Surrogate-model predictions

compound & system & theory & pair binding energy for neutral defects (energy cost of separating the pair) [eV] \\
\hline
m-HfO2 & complex formed by interstitial oxygen and a substitutional lutetium impurity at the hafnium site (O_i–Lu_Hf) & ML-HSE06 hybrid DFT & 1.04 \\